A fitted model's guesses for real and hypothetical materials (not first-principles results):

| Formula | Symmetry | System | Functional | Remark | Result |
|---|---|---|---|---|---|
| Lu5MgPt6 | Amm2 | - | ML-r²SCAN | - | estimated band gap Eg 0.00 eV |
| a-Nb₃₀Ca₁₉Te₅₁ (at.%) | - | - | ML-r²SCAN+rVV10 | a learned potential made the glass | energy of formation ΔEf -0.57 eV atom⁻¹ |
| Fe2O(AsO4) | P21/c | - | ML-r²SCAN+U | - | conduction-band effective mass 7.2 mₑ |
| Ti(Cl) alloy at 400 K | - | - | ML-r²SCAN | - | GB segregation free energy -0.43 eV |
| RbAsSe₃ | P2₁, #4 | neutral vacant As site (Va_As), arsenic chemical potential at its upper limit | ML-r²SCAN+rVV10 | - | formation energy 1.31 eV |
| I4₁md TaAs(103)/I4̄2d AgGaTe₂(101) | - | - | ML-r²SCAN+rVV10 | this method failed a lab check | interfacial work of separation 0.68 J/m2 |
| VPdO₂ | R3̄m, #166 | neutral vacant vanadium site (Va_V), vanadium chemical potential at its upper limit | ML-r²SCAN+U | - | formation energy 5.33 eV |
| MgS | Fm3̄m, #225 | Cr-for-Mg substitution (Cr_Mg) | ML-HSE | further charges may be stable | transition level ε(+1/0) measured from the VBM 1.39 eV |
| In₅Si₂As₅Se₄ | C2, #5 | - | ML-r²SCAN+rVV10 | - | E_form -0.38 eV atom⁻¹ |
| Mn₉LaSi₄ | I4/mcm, #140 | (301) facet | ML-r²SCAN | - | surface energy σ 1.74 J/m2 |
| film of BeAu on GaN(0001̄) | - | - | ML-r²SCAN with HSE06 band edges | this method failed a lab check | electron injection barrier 1.35 eV |
| CdS₀.₁₂₅Te₀.₈₇₅/Hg₀.₅₆₂₅Mg₀.₄₃₇₅Te heterostructure, pseudomorphic on CdTe(001) | - | - | ML-HSE06 with spin–orbit coupling | this method failed a lab check | Ev(CdS₀.₁₂₅Te₀.₈₇₅) - Ev(Hg₀.₅₆₂₅Mg₀.₄₃₇₅Te) -0.04 eV |
| Rh₅Ru₁₅In₁₆Y₄ | P2/m, #10 | - | ML-r²SCAN | - | estimated band gap Eg 0.00 eV |
| Sr₃AsH₃ | Pm3̄m, #221 | S-for-H substitution (S_H) | ML-r²SCAN+rVV10 with HSE06 band edges | further charges may be stable | acceptor ionization energy (0/−1) 1.48 eV |
| interface between largely disordered La and a-SiO₂ | - | - | ML-r²SCAN | a learned potential made the glass | work of adhesion Wad for rigid separation 3.40 J/m2 |
| Hg₄Sc₂₃Te₁₆ | Immm, #71 | - | ML-HSE | - | estimated band gap Eg 0.00 eV |
| TiCdCu₂S₄ | I4̄, #82 | antisite Cd on the Ti sublattice (Cd_Ti) | ML-r²SCAN with HSE06 band edges | further charges may be stable | acceptor ionization energy (0/−1) 0.42 eV |
| GaPt₆Si | Fm3̄m, #225 | (111) facet | ML-r²SCAN | - | work function φ 5.26 eV |
| Ga₂Cu₅Ca | Immm, #71 | - | ML-r²SCAN | - | plasma energy ħω_p 6.14 eV |
| CuLiF₆ | P2₁/m, #11 | - | ML-HSE | - | estimated band gap Eg 2.64 eV |
| TmAuNi | Pnma | - | ML-r²SCAN | - | plasma energy ħω_p 3.65 eV |
| Mg₄S₂InHf | P6̄m2, #187 | - | ML-r²SCAN | - | E_form -0.79 eV atom⁻¹ |
| double perovskite FeSr₂SbO₆ | P2₁/c, #14 | - | ML-r²SCAN+U | without LO-TO splitting | top zone-centre optical mode 765 cm-1 |
| amorphous Sn0.6P0.4O2.2 on monolayer WS2 | - | - | ML-r²SCAN with hybrid band edges | a learned potential made the glass; this method failed a lab check | Ec(Sn₀.₆P₀.₄O₂.₂) - Ec(WS₂) -0.72 eV |
| P3̄m1 Mg₃Nb₆O₁₁(112̄0) with a Fm3̄m NdS(100) overlayer | - | - | ML-r²SCAN+rVV10 with HSE06 band edges | this method failed a lab check; 4f levels left out | electron injection barrier 0.51 eV |
| Sr2Pd4AuGa3 | P-4m2 | - | ML-r²SCAN | - | elastic shear modulus 20.4 GPa |
| ordered ScIn₀.₂₅Ga₀.₇₅ | Pmm2, #25 | - | ML-r²SCAN | - | plasma energy ħω_p 3.32 eV |
| ordered Mg₀.₈Cd₀.₂S | I4̄m2, #119 | Al-for-Mg substitution (Al_Mg) | ML-r²SCAN with HSE06 band edges | further charges may be stable | transition level ε(+1/0) measured from the VBM 3.64 eV |
| TaN₆Cu₅ | Cmmm, #65 | (131) facet | ML-RPBE | - | *OH adsorption energy ΔE from RPBE 0.01 eV |
| Im-3m Na(110) on R-3c AlF3(11-20), fit 2 | - | - | ML-r²SCAN+rVV10 | this method failed a lab check | interfacial work of separation 0.65 J/m2 |
| PtRb₆Ge₂O₂S₆ | P1̄, #2 | (11̄0) facet | ML-r²SCAN | - | IP 3.55 eV |
| a-Y₀.₈Al₀.₂O₁.₅/SiGe₃ heterojunction | - | - | ML-r²SCAN with hybrid band edges | a learned potential made the glass; this method failed a lab check | Ec(Y₀.₈Al₀.₂O₁.₅) - Ec(SiGe₃) 2.39 eV |